Machine-learning estimates, not calculations

Within ML-HSE06, a defect pair of a F dopant on a S site and a N dopant on a S site in 2H-tungsten disulfide [P6_3/mmc] (remark: shallow levels aren't counted) is found to have a (0/-1) defect level above the top of the valence band of 1.26 eV.
Within surrogate HSE06, a defect pair of a Re dopant on a Zn site and an interstitial Co atom in ZnO (zinc oxide) (remark: shallow levels aren't counted) is found to have a (+2/+1) defect level above the top of the valence band of 2.28 eV.